compound  space group  case  functional  remark  acceptor ionization energy (0/1−) [eV]
Te  P3₁21  F_Te center  ML-DD-RSH-CAM  further charges may be stable  0.2
CaGaMg₃N₅Ti  P-3  Li_Mg center  ML-r²SCAN with HSE06 band edges  further charges may be stable  0.4
O₇Sc₂Si₂  Fd-3m  Mg_Sc center  ML-r²SCAN with HSE06 band edges  further charges may be stable  1.0
As₂SnZn  P-4m2  Pd_Zn center  ML-HSE06  further charges may be stable  0.4
LaScO3  Pnma  C on O's site  ML-HSE06  further charges may be stable  3.2
Cu₂SiTe₄Zn  I-42m  Br_Te center  ML-HSE06  further charges may be stable  1.0
antifluorite CMg₂  -  Zn_C center  ML-HSE06  further charges may be stable  1.2
F₆GeK₂  P-3m1  Sn_Ge center  ML-DD-RSH-CAM  further charges may be stable  9.3
CdCu₂GeS₄  Pmn2₁  V_Cu center  ML-DD-RSH-CAM  further charges may be stable  0.2
sodalite-type Mg₄N₁₂P₆S  -  As_S center  ML-r²SCAN with HSE06 band edges  further charges may be stable  2.4
CaO₅Sr₄  I4/m  Li_Sr center  ML-r²SCAN with HSE06 band edges  further charges may be stable  0.9
AgCa2GaS4  I-42m  N on S's site  ML-DD-RSH-CAM  further charges may be stable  1.4
Be₂HgSe₃  Fdd2  Hg_Se center  ML-HSE06  further charges may be stable  2.1
shandite-type Co₃InS₂Sn  -  N_S center  ML-r²SCAN with HSE06 band edges  further charges may be stable  0.3
MgS₂Zn  Pna2₁  V_S center  ML-DD-RSH-CAM  further charges may be stable  4.4
BaSb₂Th  I4₁/amd  Mn_Th center  ML-HSE06  further charges may be stable  0.0
C5H5KClN3O3  P21212  N vacancy  ML-r²SCAN+rVV10 with HSE06 band edges  further charges may be stable  3.5
LaZnAsO  P4/nmm  Ag on Zn's site  ML-r²SCAN with HSE06 band edges  further charges may be stable  0.0
MgSe₄Zn₃  I-42m  Li_Zn center  ML-r²SCAN with HSE06 band edges  further charges may be stable  0.3
Al₂Sb₃Tl  Cc  Sb_Al center  ML-r²SCAN+rVV10 with HSE06 band edges  further charges may be stable  1.2
O₉Sr₄Ta₂  P6₃/m  Eu_Sr center  ML-r²SCAN with HSE06 band edges  further charges may be stable  5.4
CdMg₃O₄  Pmmm  Li_Cd center  ML-r²SCAN with HSE06 band edges  further charges may be stable  0.5
Ca₃O₉Sc₄  R-3m  Li_Ca center  ML-r²SCAN with HSE06 band edges  further charges may be stable  0.8
YVO4  Cmcm  Mo on V's site  ML-DD-RSH-CAM  further charges may be stable  6.1
CSi  F-43m  B_Si center  ML-HSE06  further charges may be stable  0.2
MgSe₂  Pa-3  P_Se center  ML-r²SCAN with HSE06 band edges  further charges may be stable  0.9
BaDy2Se4  Pnma  C on Se's site  ML-r²SCAN+rVV10 with HSE06 band edges  further charges may be stable; 4f levels left out  1.0
Ba₂GeO₄  Fddd  N_O center  ML-r²SCAN with HSE06 band edges  further charges may be stable  2.8
MgP₂Si  Pna2₁  Si_P center  ML-HSE06  further charges may be stable  1.2
BaO₃Sr₂  Immm  Y_Ba center  ML-r²SCAN with HSE06 band edges  further charges may be stable  4.2
Ca₂O₁₀Si₂SnTi  P-1  As_Si center  ML-DD-RSH-CAM  further charges may be stable  5.8
BaGeSi3O9  P-6c2  Ga on Ge's site  ML-HSE06  further charges may be stable  0.8